Estimates for ideal, clean interfaces

TiO$_2$ (112) (I4$_1$/amd)/c-BN (110) junction / ML-r2SCAN+rVV10 / interface separation energy 0.75 J/m²
V$_2$GaC (0001)/ScAlN$_2$ (110) [wurtzite (10-10)] junction / ML-r2SCAN+rVV10 (remark: this method failed a lab check: work of separation) / interface separation energy 2.78 J/m²
TiSi$_2$ (010) (Cmcm)/fcc Co (100) junction / ML-r2SCAN+rVV10 / interface separation energy 5.81 J/m²
Ga (001)/In (101) junction / ML-r2SCAN+rVV10 / interface separation energy 1.05 J/m²
TiNiSn (110)/Ag$_2$SeO$_4$ (011) junction / ML-r2SCAN+rVV10 / interface separation energy 2.6 J/m²
Pnma Sb2S3(100) on Fm-3m Mg2Ge(110) / ML-r2SCAN+rVV10 / interface separation energy 0.79 J/m²
P63/mmc V2GaC(0001) on F-43m DyNiSb(110) / ML-r2SCAN+rVV10 (remark: this method failed a lab check: work of separation) / interface separation energy 3.2 J/m²
NiTiO$_3$ (0001)/SrAu$_2$O$_4$ (110) junction / ML-r2SCAN+rVV10 / interface separation energy 1.93 J/m²
Al(001) on Ta2O5(111) (B-type pentoxide structure) / ML-r2SCAN+rVV10 (remark: this method failed a lab check: a work of adhesion's change between two substrates) / work of interfacial separation per unit area 0.97 J/m²
Ti$_4$O$_5$ (001)/Cu (100) junction / ML-r2SCAN+rVV10 / interface separation energy 1.95 J/m²
K$_2$S$_3$ (100)/LiTa$_3$O$_8$ (110) junction / ML-r2SCAN+rVV10 / interface separation energy 0.56 J/m²
YNiSb (110)/GaP (110) junction / ML-r2SCAN+rVV10 / interface separation energy 1.49 J/m²
Pd$_7$Se$_2$ (001)/Na$_2$S$_5$ (110) junction / ML-r2SCAN+rVV10 (remark: this method failed a lab check: work of separation) / interface separation energy 1.3 J/m²
P-6m2 MoC(10-11) on Fm-3m CaF2(111) / ML-r2SCAN+rVV10 (remark: this method failed a lab check: work of separation) / interface separation energy 0.68 J/m²
VTc (111)/Nb$_3$Te$_4$ (10$\bar{1}$0) junction / ML-r2SCAN+rVV10 / interface separation energy 3.03 J/m²
PtSi (011)/TiAl$_3$ (001) junction / ML-r2SCAN+rVV10 / interface separation energy 2.89 J/m²
Pd$_2$Ge (10$\bar{1}$0)/TaSi$_2$ (0001) junction / ML-r2SCAN+rVV10 / interface separation energy 3.47 J/m²
P63/mmc Tl(0001) on Pm-3m LaMg(100) / ML-r2SCAN+rVV10 / interface separation energy 1.68 J/m²
PrH$_2$ (110)/Pt$_2$Ge$_3$ (100) junction / ML-r2SCAN+rVV10 / interface separation energy 2.15 J/m²
R-3m HgIn(11-20) on Pnma PtGe(101) / ML-r2SCAN+rVV10 / interface separation energy 1.83 J/m²
V$_3$Ge (111)/YB$_6$ (111) junction / ML-r2SCAN+rVV10 / interface separation energy 3.3 J/m²
Mo$_3$Ge (111)/LaH$_2$ (111) junction / ML-r2SCAN+rVV10 / interface separation energy 2.73 J/m²
Bi$_2$Ir$_2$O$_7$ (100)/Cu$_3$Au (100) junction / ML-r2SCAN+rVV10 / interface separation energy 1.62 J/m²
LaInO$_3$ (001)/SrHfO$_3$ (001) junction / ML-r2SCAN+rVV10 / interface separation energy 3.09 J/m²
HfB$_{12}$ (110)/Ta$_6$S (100) junction / ML-r2SCAN+rVV10 / interface separation energy 4.47 J/m²
Al (111)/litharge-type SnO (001) interface / ML-r2SCAN+rVV10 (remark: this method failed a lab check: a work of adhesion's change between two substrates) / work of interfacial separation per unit area 0.54 J/m²
Os (0001)/BeS (110) junction / ML-r2SCAN+rVV10 (remark: this method failed a lab check: work of separation) / interface separation energy 1.65 J/m²
I4/mcm CoSn2(100) on Pmmn Cu3Al(001) / ML-r2SCAN+rVV10 / interface separation energy 2.04 J/m²
NdBO$_3$ (101)/LaBO$_3$ (101) junction / ML-r2SCAN+rVV10 / interface separation energy 1.73 J/m²
Fm-3m LaH2(111) on Fm-3m Pd(100) / ML-r2SCAN+rVV10 / interface separation energy 3.47 J/m²
Na (100)/SrTiN$_2$ (001) junction / ML-r2SCAN+rVV10 (remark: this method failed a lab check: work of separation) / interface separation energy 0.42 J/m²
Mo$_3$Ge (100)/Mo$_2$GaC (0001) junction / ML-r2SCAN+rVV10 / interface separation energy 4.68 J/m²